# A fitted model's guesses for materials that may not exist (not simulated directly)

We ran ML-r2SCAN+rVV10 on Ca2La4MgTe2Se4 [C2/c] and found that its unscreened Drude plasma energy is 2.52 eV.
We ran ML-r2SCAN on SrCaCuGe2Ga [Fmmm] and found that its solar absorptance of an opaque sample is 55.2 %.